Estimated by a model fitted to DFT

At the surrogate r2SCAN+rVV10 level, a CsCl-type PrMg(111)/rhombohedral AlF$_3$(0001) stack (remark: this method failed a lab check: work of separation) shows an ideal work of separation of 1.6 J/m2.
At the surrogate r2SCAN+rVV10 level, a L12-ordered CuAu$_3$(100)/orthorhombic Pb$_2$OClF(010) stack (remark: this method failed a lab check: work of separation) shows an ideal work of separation of 0.7 J/m2.
At the surrogate r2SCAN+rVV10 level, P6/mmm ZrB2(11-20) on P-3m1 CaZn2As2(0001) (remark: this method failed a lab check: work of separation) shows an ideal work of separation of 2.2 J/m2.
According to surrogate r2SCAN+rVV10, Pm-3m MgPd(100) on P63/mmc CuS(0001) has an ideal work of separation of 2.2 J/m2.
At the surrogate r2SCAN+rVV10 level, P42/n Zr3Si(100) on P4mm BaTiO3(100) (remark: this method failed a lab check: work of separation) shows an ideal work of separation of 3 J/m2.
According to surrogate r2SCAN+rVV10, a film of Ce(111) on baddeleyite-structured HfO$_2$(001) (remark: this method failed a lab check: a work of adhesion's change between two substrates) has an ideal work of separation of 2.1 J/m2.
At the surrogate r2SCAN+rVV10 level, an α-Co$_2$Si(001)/tetragonal FeNi(100) stack shows an ideal work of separation of 5.4 J/m2.
At the surrogate r2SCAN+rVV10 level, a tetragonal TaTe$_4$(100)/cubic TiRu(100) stack shows an ideal work of separation of 2.9 J/m2.
According to surrogate r2SCAN+rVV10, a cubic Laves phase MgCu$_2$(110)/tetragonal Ca$_2$ZnN$_2$(001) stack (remark: this method failed a lab check: work of separation) has an ideal work of separation of 2 J/m2.
At the surrogate r2SCAN+rVV10 level, a hexagonal Mo$_2$GaC(0001)/tetragonal MgF$_2$(101) stack (remark: this method failed a lab check: work of separation) shows an ideal work of separation of 1.1 J/m2.
According to surrogate r2SCAN+rVV10, a HfO$_2$(010) (Pbca)/tetragonal Zr$_3$GeO$_8$(001) stack has an ideal work of separation of 3.4 J/m2.
According to surrogate r2SCAN+rVV10, a film of NiAl(110) on VB(111) (remark: this method has passed no lab check, and failed one on pairs that react) has an ideal work of separation of 3.9 J/m2.
At the surrogate r2SCAN+rVV10 level, Pm-3m VTc(111) on I41/amd Sn(110) shows an ideal work of separation of 3.5 J/m2.
According to surrogate r2SCAN+rVV10, the rhombohedral RbLaS2(10-14)/tetragonal Sr3Ti2O7(001) interface has an ideal work of separation of 0.6 J/m2.
At the surrogate r2SCAN+rVV10 level, Fm-3m TiC(100) on P4/mmm FeNi(001) shows an ideal work of separation of 3.6 J/m2.
At the surrogate r2SCAN+rVV10 level, a film of Au(001) on ZnF$_2$(100) (remark: this method has passed no lab check, and failed one on pairs that react) shows an ideal work of separation of 0.4 J/m2.